Machine-learning estimates, not calculations

We ran ML-predicted HSE06 on Sn on the Si sublattice and Sn substituting for Si on neighbouring sites in α-quartz SiO2 (remark: shallow levels aren't counted) and found that its transition level below conduction band (-1/-2) is 1.09 eV.
When the nearest-neighbour configuration of S at a site normally held by N and Mn at a site normally held by B in bulk hexagonal BN is calculated with ML-HSE06 (remark: shallow levels aren't counted), the +2/+1 transition level relative to the CBM (downward) is 5.35 eV.